Neural-network predictions for materials that may not exist (not first-principles results)

[ML-r2SCAN] Ba₃Si₂Po₆ (space group #167): m_e* = 0.83 mₑ
[ML-r2SCAN+rVV10] Li₅PS (space group #194): m_e* = 0.40 mₑ